Estimates, from a fitted model

Table. ML-estimated enthalpy of formation ΔH_f [eV atom⁻¹].
Be3As2: -0.28
Yb2Sn2B5F25: -3.2
Eu0.02Gd0.98CoO2.968 (europium gadolinium cobalt oxide): -2.6
Mo-W compound Mo0.1W0.9: -0.02
Li3O4: -1.4
CuI2 (copper iodide): -0.23
Mo23N6: -0.14
Co0.75Mn0.25P2.92: -0.41
NPtBr: 0.12
CsCuBiSeBr4: -0.9
SbS: -0.27
GeHf2O6: -3.2
TlNi3Cl7 (thallium nickel chloride): -1.0
SnGe2Sc2MoO11: -2.5
CaCeS3 (calcium cerium sulfide): -2.3
Cu(BrO3)2: -0.17
SnBi3I4Cl9: -0.8
K3PO4: -2.5
Na7PSe6: -1.1
KMoP3O11: -2.3
YBr4 (yttrium bromide): -1.9
Hg3Se4 (mercury selenide): -0.19
monoclinic LiLaSe2O8 (space group #14): -1.8